Learned estimates of DFT results for known or invented materials (not first-principles results).

ML-r2SCAN+rVV10 run on amorphous indium tungsten silicon oxide (W/(In+W+Si) = 0.09, Si/(In+W+Si) = 0.05) (remark: a learned potential made the glass) finished: Young's modulus = 98 GPa
ML-r2SCAN+rVV10 run on amorphous Zr28Sb34Se38 (remark: a learned potential made the glass) finished: Young's modulus = 44.6 GPa